FeTi2Sn (C222_1) by ML-DFT (r2SCAN) → μ_0M_s 0.130 T
Ag2ZnFeO4 (P2/m) by ML-r2SCAN+U → μ_0M_s 0.232 T
La2Cr2C3 (C2/m) by ML-DFT (r2SCAN) → μ_0M_s 0.006 T
Na3GeNp3S8 (R-3m) by ML-DFT (r2SCAN) → μ_0M_s 0.340 T
Ca4Cu4SiTe6S (P-4) by ML-DFT (r2SCAN) → μ_0M_s 0.008 T
Rb3Co2F9 (C2/c) by ML-r2SCAN+U → μ_0M_s 0.003 T
Ta3NbCo3 (R32) by ML-DFT (r2SCAN) → μ_0M_s 0.016 T
MgIrRhO4 (Imma) by ML-r2SCAN+U → μ_0M_s 0.006 T
BaLa12Ni6 (P23) by ML-r2SCAN+rVV10 → μ_0M_s 0.026 T
ScCo4B4 (P2/c) by ML-DFT (r2SCAN) → μ_0M_s 0.010 T
Sc2Mn3Cu (P6_3/mmc) by ML-DFT (r2SCAN) → μ_0M_s 0.015 T
V3RhPt4 (Cmmm) by ML-DFT (r2SCAN) → μ_0M_s 0.015 T
Y2VZnN (Imma) by ML-DFT (r2SCAN) → μ_0M_s 0.006 T
Ti2MoSi6 (P6/mmm) by ML-DFT (r2SCAN) → μ_0M_s 0.022 T
Zn7NiIn8F40 (P-1) by ML-DFT (r2SCAN) → μ_0M_s 0.036 T
ilmenite-type CoTiO3 by ML-r2SCAN+U → μ_0M_s 0.000 T